Estimated by a model fitted to DFT

crystal	space group	system	method	result
wurtzite AlN	P63mc	Se on N's site next to a vacancy of Al	estimated HSE06	binding energy (positive if they attract) (between neutral defects) 6.75 eV
HfO2	Pca2_1	Lu(Hf)-W(Hf) associate	ML-HSE06	binding energy (positive if they attract) (Lu_Hf(-1) + W_Hf(0) → Lu_Hf–W_Hf(-1)) 0.06 eV